Estimated by a model fitted to DFT

crystal	theory	remark	ideal work of separation [J m⁻²]
K3Sb(10-10) (P6_3/mmc) with a ScNiBi(110) (F-43m) overlayer	surrogate r²SCAN+rVV10	-	0.6
P63/mmc NiSb(0001) on P-3m1 PtSe2(0001)	surrogate r²SCAN+rVV10	-	2.1
R-3m B(01-12) on Pnma SrCaSn(100)	surrogate r²SCAN+rVV10	-	2
MgO(100) (Fm-3m) with a B6As(10-11) (R-3m) overlayer	surrogate r²SCAN+rVV10	-	0.4
Si2CN4(100) (Aea2) with a BaAg5(10-10) (P6/mmm) overlayer	surrogate r²SCAN+rVV10	this method failed a lab check: work of separation	1.5
I4/mcm Cr5B3(001) on P63/mmc Hf(0001)	surrogate r²SCAN+rVV10	-	5.2
RuAl2(001) (Fddd) with a Ti2O(01-11) (P-3m1) overlayer	surrogate r²SCAN+rVV10	this method failed a lab check: work of separation	3.2
C2/m TaSb2(001) on P-3m1 Ta2C(0001)	surrogate r²SCAN+rVV10	-	4.3
AlGaAs2(100) (P-4m2) [zincblende (110)] with a NbPd3(101) (I4/mmm) overlayer	surrogate r²SCAN+rVV10	this method failed a lab check: work of separation	2.8
CaO2(001) (I4/mmm) with a K2Se3(010) (Cmc2_1) overlayer	surrogate r²SCAN+rVV10	-	0.5
PdCu3(110) (Pm-3m) with a Co2MnSn(100) (Fm-3m) overlayer	surrogate r²SCAN+rVV10	-	3.8
NbB2(10-11) (P6/mmm) with a CoSi2(110) (Fm-3m) overlayer	surrogate r²SCAN+rVV10	-	3.2